Predictions of a model fitted to DFT for real and hypothetical materials (not calculations).

When Al on Mg's site in MgTe (R3m) is calculated with ML-HSE06 (remark: further charges may be stable), the transition level above valence band (+1/0) is 2.85 eV.
We ran ML-HSE06 on a fluorine atom occupying an oxygen lattice site (F_O) in strontium yttrium oxide (SrY2O4) (Cmcm, No. 63) (remark: further charges may be stable) and found that its transition level above valence band (+1/0) is 4.72 eV.
We ran ML-r2SCAN with HSE06 band edges on a platinum atom occupying a niobium lattice site (Pt_Nb) in yttrium niobium fluoride (YNbF6) (P4_2/mcm, No. 132) (remark: further charges may be stable) and found that its transition level above valence band (+1/0) is 0.53 eV.
When S on P's site in SrP3 (C2/m) is calculated with ML-r2SCAN with HSE06 band edges (remark: further charges may be stable), the transition level above valence band (+1/0) is 0.58 eV.
We ran ML-HSE06 on interstitial fluorine (F_i) in strontium calcium indium fluoride (Sr2CaIn6F24) (P-1, No. 2) (remark: further charges may be stable) and found that its transition level above valence band (+1/0) is 1.14 eV.
We ran ML-HSE06 on As on S's site in CuMg2GaS4 (I-42m) (remark: further charges may be stable) and found that its transition level above valence band (+1/0) is 0.41 eV.
When a tungsten atom occupying a niobium lattice site (W_Nb) in NbO(AsO4) (P4/n, No. 85) is calculated with ML-r2SCAN with HSE06 band edges (remark: further charges may be stable), the transition level above valence band (+1/0) is 3.55 eV.
We ran ML-HSE06 on Cu on Mg's site in MgZnCd2Se4 (I-42m) (remark: further charges may be stable) and found that its transition level above valence band (+1/0) is 0.01 eV.